Machine-learning estimates, not calculations

hexagonal NbB₂(0001) grown on cubic V₃Si(110) by surrogate r2SCAN+rVV10 → work per unit area to separate the interface into two free surfaces 5.9 J m⁻²
face-centered cubic Ag(111) grown on hexagonal WB₂(101̄2) by surrogate r2SCAN+rVV10 → work per unit area to separate the interface into two free surfaces 2.3 J m⁻²
orthorhombic IrGe(001) grown on t-ZrO₂(100) by surrogate r2SCAN+rVV10 (remark: this method failed a lab check: work of separation) → work per unit area to separate the interface into two free surfaces 1.2 J m⁻²
tetragonal CuGaS₂(110) grown on cubic Cu₃VS₄(110) by surrogate r2SCAN+rVV10 → work per unit area to separate the interface into two free surfaces 0.8 J m⁻²
cubic Yb(111) grown on trigonal CaIr₂P₂(0001) by surrogate r2SCAN+rVV10 (remark: this method failed a lab check: work of separation) → work per unit area to separate the interface into two free surfaces 2.5 J m⁻²
cubic TiRu(100) grown on orthorhombic PtGe₂(110) by surrogate r2SCAN+rVV10 → work per unit area to separate the interface into two free surfaces 3.7 J m⁻²
bcc Cs(100) grown on rhombohedral Ti₅Al₂C₃(0001) by surrogate r2SCAN+rVV10 → work per unit area to separate the interface into two free surfaces 0.7 J m⁻²
P6/mmm TaB2(0001) on I4/mmm NbGa3(112) by surrogate r2SCAN+rVV10 → work per unit area to separate the interface into two free surfaces 4.3 J m⁻²
cubic Mg₃NF₃(100) grown on NaCl-type KH(100) by surrogate r2SCAN+rVV10 → work per unit area to separate the interface into two free surfaces 1.2 J m⁻²
orthorhombic TiGe₂(111) grown on α-Ge₃N₄(101̄0) by surrogate r2SCAN+rVV10 (remark: this method failed a lab check: work of separation) → work per unit area to separate the interface into two free surfaces 2.7 J m⁻²
Cmcm ScGe(111) on Pm-3m RuAl(110) by surrogate r2SCAN+rVV10 → work per unit area to separate the interface into two free surfaces 3.1 J m⁻²
orthorhombic Ta₅B₆(010) grown on hexagonal HfB₂(0001) by surrogate r2SCAN+rVV10 → work per unit area to separate the interface into two free surfaces 6.3 J m⁻²
monoclinic Pt₃Si(111̄) grown on trigonal BaMg₂Sb₂(0001) by surrogate r2SCAN+rVV10 (remark: this method failed a lab check: work of separation) → work per unit area to separate the interface into two free surfaces 1.9 J m⁻²
V(110)/NiSi(210) by surrogate r2SCAN+rVV10 (remark: this method has passed no lab check, and failed one on pairs that react) → reversible work per unit area to separate the interface into two free surfaces 4.4 J m⁻²
cubic TiN(100) grown on Cu3Au-type HfIr₃(110) by surrogate r2SCAN+rVV10 → work per unit area to separate the interface into two free surfaces 3.1 J m⁻²
cubic RuTe₂(100) grown on half-Heusler YNiSb(100) by surrogate r2SCAN+rVV10 → work per unit area to separate the interface into two free surfaces 1.6 J m⁻²
Pm-3m TbHg(100) on Fd-3m YNi2(110) by surrogate r2SCAN+rVV10 → work per unit area to separate the interface into two free surfaces 3.2 J m⁻²
cubic V₃Sb(100) grown on tetragonal SrO₂(001) by surrogate r2SCAN+rVV10 (remark: this method failed a lab check: work of separation) → work per unit area to separate the interface into two free surfaces 5.5 J m⁻²
cubic MgPd(110) grown on cubic LaNi₂(110) by surrogate r2SCAN+rVV10 → work per unit area to separate the interface into two free surfaces 2.5 J m⁻²
P63/mmc Ti3SiC2(0001) on 6H SiC(0001)B by surrogate r2SCAN+rVV10 (remark: this method failed a lab check: work of separation) → work per unit area to separate the interface into two free surfaces 6.3 J m⁻²
tetragonal GeO₂(101) grown on orthorhombic InPO₄(010) by surrogate r2SCAN+rVV10 → work per unit area to separate the interface into two free surfaces 0.6 J m⁻²
orthorhombic ScGe(001) grown on cubic K₂Pt(110) by surrogate r2SCAN+rVV10 (remark: this method failed a lab check: work of separation) → work per unit area to separate the interface into two free surfaces 1.4 J m⁻²
tetragonal TaP(101) grown on orthorhombic Ta₅B₆(010) by surrogate r2SCAN+rVV10 → work per unit area to separate the interface into two free surfaces 4.3 J m⁻²
Fm-3m NiSi2(110) on P-43m Cu3TaS4(110) by surrogate r2SCAN+rVV10 (remark: this method failed a lab check: work of separation) → work per unit area to separate the interface into two free surfaces 1 J m⁻²